# Estimates from a network trained on simulations for materials that may not exist (not calculations)

ML-r2SCAN+rVV10 with HSE06 band edges run on B2BaS4 in Cccm, S_{i} defect, optimal growth conditions for forming the defect (remark: further charges may be stable) finished: ΔHf (EF = E_VBM + Eg/2) = 0.77 eV
ML-DFT-r2SCAN run on amorphous SiO2/HfO2 with an oxide layer of 75% Gd and 25% Po (remark: a learned potential made the glass; this method failed a lab check; the HfO2 is largely crystalline) finished: ΔVT = -0.723 V